Learned estimates of DFT results for materials that may not exist.

Within ML-HSE, a (110) slab of ordered Ba2AuAs0.25P0.75 [Pm-3m, No. 221] (from the bulk band edges) is found to have an ionization potential of 2.99 eV.